Estimated by a model fitted to DFT

| Compound | Space group | System | Theory | Migration barrier [eV] |
|---|---|---|---|---|
| Si2N2O | Cmc21 | Pt migration by the interstitial mechanism, orthorhombic, charge +2 | ML-predicted r2SCAN meta-GGA | 0.85 |
| Si3N4 | P63/m | Mn migration by the interstitial mechanism, β-phase, charge +1 | estimated r2SCAN meta-GGA | 0.2 |
| zinc blende gallium(III) arsenide | #216 | interstitial silver (Ag_i) diffusion, q = +2 | ML-HSE06 hybrid DFT | 0.48 |
| wurtzite beryllia | #186 | interstitial bromine (Br_i) diffusion, q = -1 | estimated HSE06 hybrid DFT | 1.89 |
| θ-aluminium oxide | #12 | interstitial bismuth (Bi_i) diffusion, q = +1 | estimated r2SCAN meta-GGA | 0.81 |
| polar orthorhombic hafnium dioxide | #29 | interstitial manganese (Mn_i) diffusion, q = +2 | ML-predicted r2SCAN meta-GGA | 2.74 |
| rock salt tantalum monocarbide | #225 | Va_C-mediated Ga_C diffusion | ML-predicted r2SCAN meta-GGA | 4.41 |
| rock salt zirconium mononitride | #225 | Va_Zr-mediated In_Zr diffusion | ML-predicted r2SCAN meta-GGA | 3.89 |